# Learned estimates of DFT results for possibly hypothetical materials

an ML model of a dielectric-dependent hybrid+SOC run on BaTiO3/LaAl0.5Lu0.5O3 heterojunction, strained to BiIn0.75Lu0.25O3 (001) (remark: this method failed a lab check) finished: band offset CBM(LaAl0.5Lu0.5O3) − CBM(BaTiO3) = 3.18 eV
an ML model of a dielectric-dependent hybrid+SOC run on PbHfO3/BaZrO3 heterojunction, strained to BaSnO3 (001) (remark: this method failed a lab check) finished: band offset CBM(BaZrO3) − CBM(PbHfO3) = 0.87 eV
an ML model of a dielectric-dependent hybrid+SOC run on β-AlGaO3/β-Al0.5In0.25Ga1.25O3 heterojunction, strained to β-AlGaO3 (001) (remark: this method failed a lab check) finished: band offset CBM(β-Al0.5In0.25Ga1.25O3) − CBM(β-AlGaO3) = -0.84 eV
an ML model of a dielectric-dependent hybrid+SOC run on β-Al0.25In0.25Ga1.5O3/β-(Al0.375Ga0.625)2O3 heterojunction, strained to β-In0.25Ga1.75O3 (001) (remark: this method failed a lab check) finished: band offset CBM(β-Al0.75Ga1.25O3) − CBM(β-Al0.25In0.25Ga1.5O3) = 0.55 eV
an ML model of a dielectric-dependent hybrid+SOC run on BaZr0.75Ti0.25O3/SrHf0.25Ge0.75O3 heterojunction, strained to K0.5Na0.5TaO3 (001) (remark: this method failed a lab check) finished: band offset CBM(SrHf0.25Ge0.75O3) − CBM(BaZr0.75Ti0.25O3) = 0.28 eV
an ML model of a dielectric-dependent hybrid+SOC run on La0.5Bi0.5ScO3/BaTi0.75Ge0.25O3 on LaScO3(001) (remark: this method failed a lab check) finished: band offset CBM(BaTi0.75Ge0.25O3) − CBM(La0.5Bi0.5ScO3) = -1.30 eV
an ML model of a dielectric-dependent hybrid+SOC run on LaGaO3/PbZr0.5Ge0.5O3 heterojunction, strained to PbTiO3 (001) (remark: this method failed a lab check) finished: band offset CBM(PbZr0.5Ge0.5O3) − CBM(LaGaO3) = -1.54 eV
an ML model of a dielectric-dependent hybrid+SOC run on β-AlIn0.25Ga0.75O3/β-Al1.25In0.5Ga0.25O3 heterojunction, strained to β-In0.25Ga1.75O3 (−201) (remark: this method failed a lab check) finished: band offset CBM(β-Al1.25In0.5Ga0.25O3) − CBM(β-AlIn0.25Ga0.75O3) = 0.08 eV
an ML model of a dielectric-dependent hybrid+SOC run on AgTaO3/KTaO3 heterojunction, strained to LaScO3 (001) (remark: this method failed a lab check) finished: band offset CBM(KTaO3) − CBM(AgTaO3) = -0.09 eV
an ML model of a dielectric-dependent hybrid+SOC run on LaGaO3/La0.5Bi0.5AlO3 heterojunction, strained to SrTiO3 (001) (remark: this method failed a lab check) finished: band offset CBM(La0.5Bi0.5AlO3) − CBM(LaGaO3) = -1.14 eV
an ML model of a dielectric-dependent hybrid+SOC run on KTaO3/PbSnO3 heterojunction, strained to CaZr0.5Sn0.5O3 (001) (remark: this method failed a lab check) finished: band offset CBM(PbSnO3) − CBM(KTaO3) = -0.01 eV
an ML model of a dielectric-dependent hybrid+SOC run on Ba0.5Ca0.5Zr0.75Ge0.25O3/PbTiO3 on PbHfO3(001) (remark: this method failed a lab check) finished: band offset CBM(PbTiO3) − CBM(Ba0.5Ca0.5Zr0.75Ge0.25O3) = -1.96 eV